This document contains no calculations or measurements, only machine-learned estimates of what each named method would give. Some random noise has been added.

Turning to N-terminated Ta$_{2}$N($\bar{1}$2$\bar{1}$1) covered first with 6.9e14 H atoms per square centimetre and then with Sr(111) (remark: this method has passed no lab check, and failed one on pairs that react), the ML-estimated r2SCAN+rVV10 work of separation after relaxation amounts to 1.7 J/m^2.
At the ML-estimated HSE06 hybrid DFT level, the binding energy (positive if they attract) (between neutral defects) for the Ti_C–Al_i complex in cubic diamond (carbon) is 3.8 eV.
Estimated pair binding energy (positive means attraction) for neutral pair from neutral constituents for W on Si's site next to interstitial W in zinc-blende SiGe (F-43m, an ordered alloy) (ML-estimated HSE06 hybrid DFT): about 1.9 eV.
The binding energy (energy cost of separating the pair) for neutral defects for the Ti-N pair (Ti_Si–N_Si) in silicon (Si), according to ML-estimated HSE06 hybrid DFT, is 2.3 eV.
Using ML-estimated HSE06 hybrid DFT, we find that the binding energy (positive = bound) for neutral defects for C on O's site next to interstitial Mn in wurtzite ZnO (P63mc) is 4.0 eV.
Modelling a chlorine dopant on an oxygen site paired with a platinum interstitial defect in cubic copper(I) oxide (Pn-3m) with ML-estimated HSE06 hybrid DFT, one finds that the binding energy of the complex (neutral defects, positive = bound) is 1.5 eV.
According to ML-estimated r2SCAN meta-GGA, the work of separation (relaxed separated slabs minus the joined interface, per unit area, with the impurity on its preferred side) for corundum-type Al$_{2}$O$_{3}$(11$\bar{2}$0) covered first with B at 0.21 monolayer coverage and then with Cu(111) (remark: not checked against measurements) equals 1.0 J/m^2.
For the complex formed when a single F interstitial joins a complex of one vacancy and four As on adjoining lattice sites in α-Ge, the sequential binding energy (energy with which the preformed neutral cluster holds one further neutral interstitial) expected from ML-estimated HSE06 hybrid DFT is about 0.56 eV.
The ML-estimated HSE06 hybrid DFT E_b for neutral defects (positive means attraction) for a pair made of a nitrogen interstitial and a gold-for-tungsten substitution (N_i–Au_W) in 2H-WS2 (P6_3/mmc, #194) is 0.8 eV.
The entry for the nearest-neighbour pair of As substituting for W and an extra W atom on the monolayer in 1L WS$_{2}$ records the ML-estimated HSE06 hybrid DFT pairing energy (isolated neutral defects minus neutral pair, positive if bound) as 3.1 eV.
For the Co_i defect bound to a vacancy with one Al on neighbouring lattice sites in diamond-cubic Ge (remark: all defects neutral), we find the ML-estimated HSE06 hybrid DFT stepwise interstitial binding energy to be 2.9 eV.
